Calculated results with some random noise added

| Crystal | Symmetry | System | Theory | Remark | Result |
|---|---|---|---|---|---|
| C | Fd-3m | Si_C substitution next to a C interstitial | approximate HSE06 | - | binding energy (Fermi level at the conduction band's bottom) 3.15 eV |
| cubic BAs | - | vacant B site next to an extra, interstitial H atom | approximate HSE06 | - | equilibrium binding energy at mid-gap 2.91 eV |
| polar orthorhombic HfO2 | - | complex of Mg substituting for Hf and a Si atom occupying a Hf site | approximate HSE06 | some electrons of Mg_Hf–Si_Hf(-4) may be the host's own; Mg_Hf–Si_Hf(-4) may not be converged | energy lowering upon pairing, Mg_Hf(-2) + Si_Hf(-2) → Mg_Hf–Si_Hf(-4) -0.33 eV |
| bixbyite In2O3 | Ia-3 | substitutional C on the O site paired with the H_i defect at nearest-neighbour distance | approximate HSE06 | the host may rearrange around C_O–H_i(+5); C_O–H_i(+5) may not be converged; the host may rearrange around C_O–H_i(+3) | CBM-referenced depth of ε(+5/+3) 1.57 eV |